{"formula": "cubic BeS (110)/tetragonal HfO2 (100) junction", "xc": "ML-r2SCAN+rVV10 with HSE06 band edges", "VBO (BeS relative to HfO2) [eV]": 2.25}
{"formula": "rhombohedral MgPdF6 (0001)/cubic Bi12GeO20 (100) junction", "xc": "ML-r2SCAN+rVV10 with HSE06 band edges", "VBO (MgPdF6 relative to Bi12GeO20) [eV]": -3.03}
{"formula": "orthorhombic ScAlN2 (110) [wurtzite (10-10)]/tetragonal CuGaSe2 (101) junction", "xc": "ML-r2SCAN+rVV10 with HSE06 band edges", "VBO (ScAlN2 relative to CuGaSe2) [eV]": -1.21}
{"formula": "Fm-3m KCl(110) on F-43m AlAs(100), fit 2", "xc": "ML-r2SCAN+rVV10 with HSE06 band edges", "VBO (KCl relative to AlAs) [eV]": -3.75}
{"formula": "cubic La2Hf2O7 (110)/orthorhombic Sr2Nb2O7 (010) junction", "xc": "ML-r2SCAN+rVV10 with HSE06 band edges", "VBO (La2Hf2O7 relative to Sr2Nb2O7) [eV]": 0.63}
{"formula": "cubic InAs (100)/monoclinic TaON (11-1) junction", "xc": "ML-r2SCAN+rVV10 with HSE06 band edges", "VBO (InAs relative to TaON) [eV]": 2.57}
{"formula": "R-3m KPrS2(10-14) on I4/mcm BaTe2(112)", "xc": "ML-r2SCAN+rVV10 with HSE06 band edges", "remark": "4f levels left out", "VBO (KPrS2 relative to BaTe2) [eV]": -1.73}
{"formula": "monoclinic Ba3As14 (010)/orthorhombic RuSb2 (101) junction", "xc": "ML-r2SCAN+rVV10 with HSE06 band edges", "VBO (Ba3As14 relative to RuSb2) [eV]": -0.74}
{"formula": "rhombohedral KLaO2 (0001)/rhombohedral B (11-20) junction, lattice match 2", "xc": "ML-r2SCAN+rVV10 with HSE06 band edges", "VBO (KLaO2 relative to B) [eV]": -0.82}
{"formula": "monoclinic ScNbO4 (110)/hexagonal AlAs (11-20) junction", "xc": "ML-r2SCAN+rVV10 with HSE06 band edges", "VBO (ScNbO4 relative to AlAs) [eV]": -3.65}
{"formula": "orthorhombic YCuS2 (100)/orthorhombic PtS (111) junction, lattice match 2", "xc": "ML-r2SCAN+rVV10 with HSE06 band edges", "VBO (YCuS2 relative to PtS) [eV]": -0.51}
{"formula": "cubic BaTe (100)/cubic Cs2ZrCl6 (100) junction, lattice match 2", "xc": "ML-r2SCAN+rVV10 with HSE06 band edges", "VBO (BaTe relative to Cs2ZrCl6) [eV]": 3.13}
{"formula": "orthorhombic CaNb2O4 (100)/cubic Si (110) junction", "xc": "ML-r2SCAN+rVV10 with HSE06 band edges", "VBO (CaNb2O4 relative to Si) [eV]": 0.19}
{"formula": "tetragonal AlGaAs2 (112) [zincblende (110)]/cubic SrSe (100) junction", "xc": "ML-r2SCAN+rVV10 with HSE06 band edges", "VBO (AlGaAs2 relative to SrSe) [eV]": 0.62}
{"formula": "rhombohedral RbHoS2 (0001)/trigonal ZrSe2 (0001) junction", "xc": "ML-r2SCAN+rVV10 with HSE06 band edges", "remark": "4f levels left out", "VBO (RbHoS2 relative to ZrSe2) [eV]": 0.38}
{"formula": "I4/mmm KrF2(101) on P21/m ZrS3(001)", "xc": "ML-r2SCAN+rVV10 with HSE06 band edges", "VBO (KrF2 relative to ZrS3) [eV]": -3.08}
{"formula": "Immm CsO(010) on P4/nmm ThOS(001), fit 2", "xc": "ML-r2SCAN+rVV10 with HSE06 band edges", "VBO (CsO relative to ThOS) [eV]": 1.38}
{"formula": "hexagonal CdS (10-10)/GeO2 (01-11) [P3_221] junction", "xc": "ML-r2SCAN+rVV10 with HSE06 band edges", "VBO (CdS relative to GeO2) [eV]": 2.44}
{"formula": "cubic BaZrO3 (100)/monoclinic Ba2ZnO3 (001) junction, lattice match 2", "xc": "ML-r2SCAN+rVV10 with HSE06 band edges", "VBO (BaZrO3 relative to Ba2ZnO3) [eV]": -0.08}
{"formula": "orthorhombic ScAlN2 (010) [wurtzite (10-10)]/cubic RbCl (100) junction", "xc": "ML-r2SCAN+rVV10 with HSE06 band edges", "VBO (ScAlN2 relative to RbCl) [eV]": 3.55}
{"formula": "Fm-3m AgCl(100) on P42/mnm MgF2(110)", "xc": "ML-r2SCAN+rVV10 with HSE06 band edges", "VBO (AgCl relative to MgF2) [eV]": 4.78}
{"formula": "tetragonal PrOBr (001)/orthorhombic LaScO3 (100) junction", "xc": "ML-r2SCAN+rVV10 with HSE06 band edges", "remark": "4f levels left out", "VBO (PrOBr relative to LaScO3) [eV]": -0.67}
{"formula": "Cmcm InBr(110) on P43212 ZnP2(001)", "xc": "ML-r2SCAN+rVV10 with HSE06 band edges", "VBO (InBr relative to ZnP2) [eV]": 0.40}
{"formula": "trigonal MgO2H2 (0001)/cubic AlP (110) junction", "xc": "ML-r2SCAN+rVV10 with HSE06 band edges", "VBO (MgO2H2 relative to AlP) [eV]": 0.37}
{"formula": "tetragonal ZnSiAs2 (100)/6H SiC (0001)B junction", "xc": "ML-r2SCAN+rVV10 with HSE06 band edges", "VBO (ZnSiAs2 relative to SiC) [eV]": 1.33}
{"formula": "R-3m RbLuSe2(10-14) on Fddd RuGa2(010)", "xc": "ML-r2SCAN+rVV10 with HSE06 band edges", "VBO (RbLuSe2 relative to RuGa2) [eV]": -1.65}
{"formula": "Pnma GeSe(100) on R-3m RbTmS2(10-14)", "xc": "ML-r2SCAN+rVV10 with HSE06 band edges", "remark": "4f levels left out", "VBO (GeSe relative to RbTmS2) [eV]": 1.10}
{"formula": "cubic CdS (110)/cubic MgSe2 (110) junction", "xc": "ML-r2SCAN+rVV10 with HSE06 band edges", "VBO (CdS relative to MgSe2) [eV]": -0.52}
{"formula": "P4/nmm BaHfN2(001) on P4/nmm PrOCl(001)", "xc": "ML-r2SCAN+rVV10 with HSE06 band edges", "remark": "4f levels left out", "VBO (BaHfN2 relative to PrOCl) [eV]": 4.79}
{"formula": "orthorhombic KNbO3 (010)/hexagonal CaIn2P2 (10-10) junction, lattice match 2", "xc": "ML-r2SCAN+rVV10 with HSE06 band edges", "VBO (KNbO3 relative to CaIn2P2) [eV]": -3.88}
{"formula": "tetragonal Ag2BaGeS4 (100)/hexagonal GaN (11-20) junction", "xc": "ML-r2SCAN+rVV10 with HSE06 band edges", "VBO (Ag2BaGeS4 relative to GaN) [eV]": 1.52}
{"formula": "orthorhombic Zn2SnO4 (010) [spinel (110)]/orthorhombic ScAlO3 (110) junction", "xc": "ML-r2SCAN+rVV10 with HSE06 band edges", "VBO (Zn2SnO4 relative to ScAlO3) [eV]": 0.73}